Q: What does ML-r2SCAN+rVV10 give for MgRh$_2$O$_4$(100) on Cu$_2$GeSe$_3$(010) (remark: this method failed a lab check)?
A: The work of separation per unit area is 2.1 J m⁻².